Machine-learning estimates, not calculations

According to estimated r²SCAN+rVV10, P3121 IrGe4(10-10) on Pm-3m KMgF3(100) (remark: this method failed a lab check: work of separation) has a work of separation of 0.34 J/m². At the estimated r²SCAN+rVV10 level, cubic YB12(111) covered by cubic LuS(100) shows a work of separation of 3.64 J/m². At the estimated r²SCAN+rVV10 level, orthorhombic TiSi(001) covered by FeB-type TiB(101) shows a work of separation of 3.33 J/m². According to estimated r²SCAN+rVV10, rhombohedral NaInSe2(10-11) covered by cubic Co2MnSi(111) (remark: this method failed a lab check: work of separation) has a work of separation of 1.68 J/m². According to estimated r²SCAN+rVV10, trigonal TiS2(0001) covered by orthorhombic Pt2Ge3(100) (remark: this method failed a lab check: work of separation) has a work of separation of 1.49 J/m². According to estimated r²SCAN+rVV10, tetragonal KInTe2(211) covered by tetragonal MgF2(110) has a work of separation of 0.48 J/m². At the estimated r²SCAN+rVV10 level, polar orthorhombic ZrO2(100) covered by rhombohedral KLaO2(10-14) shows a work of separation of 1.27 J/m². According to estimated r²SCAN+rVV10, rhombohedral KLuS2(10-11) covered by B2 YbIn(110) (remark: this method failed a lab check: work of separation) has a work of separation of 0.63 J/m². According to estimated r²SCAN+rVV10, face-centered cubic Au(111) covered by Fe2P-type Pd2Si(11-21) has a work of separation of 2.48 J/m². According to estimated r²SCAN+rVV10, P21/c As2Se3(010) on Fm-3m BaF2(110) has a work of separation of 0.35 J/m². At the estimated r²SCAN+rVV10 level, normal spinel MgIn2S4(100) covered by tetragonal TiGa3(001) (remark: this method failed a lab check: work of separation) shows a work of separation of 1.64 J/m². According to estimated r²SCAN+rVV10, orthorhombic ZrSi(010) covered by orthorhombic ZrPtGe(001) has a work of separation of 2.93 J/m². At the estimated r²SCAN+rVV10 level, Nb(110) on PdSi(011) (MnP structure) (remark: this method has passed no lab check, and failed one on pairs that react) shows a work of separation of 3.57 J/m². At the estimated r²SCAN+rVV10 level, tetragonal Ga2AsP(001) [zincblende (100)] covered by pyrite CuS2(110) (remark: this method failed a lab check: work of separation) shows a work of separation of 0.98 J/m². At the estimated r²SCAN+rVV10 level, tetragonal CdSnAs2(110) covered by hexagonal Cd(10-11) (remark: this method failed a lab check: work of separation) shows a work of separation of 1.06 J/m². According to estimated r²SCAN+rVV10, Pnma NiSi(001) on R-3c InF3(01-12) (remark: this method failed a lab check: work of separation) has a work of separation of 1.27 J/m². According to estimated r²SCAN+rVV10, Cmcm CaAg(001) on C2/m TaTe2(20-1) has a work of separation of 1.26 J/m². According to estimated r²SCAN+rVV10, P6/mmm TaB2(0001) on I41/amd YSi2(001) has a work of separation of 4.45 J/m². At the estimated r²SCAN+rVV10 level, rock-salt NbN(100) covered by L12 TmIn3(110) shows a work of separation of 1.66 J/m². According to estimated r²SCAN+rVV10, tetragonal VNi3(001) covered by cubic LaTe(100) has a work of separation of 2.35 J/m². According to estimated r²SCAN+rVV10, tetragonal TeO2(100) covered by orthorhombic CaTi2O4(001) (remark: this method failed a lab check: work of separation) has a work of separation of 2.29 J/m². At the estimated r²SCAN+rVV10 level, orthorhombic CsO(011) covered by rhombohedral RbYS2(10-14) shows a work of separation of 0.23 J/m². According to estimated r²SCAN+rVV10, cubic InSb(110) covered by tetragonal InGaP2(100) [zincblende (110)] has a work of separation of 0.65 J/m². At the estimated r²SCAN+rVV10 level, orthorhombic LaRhO3(001) covered by orthorhombic CoB(210) (remark: this method failed a lab check: work of separation) shows a work of separation of 2.36 J/m².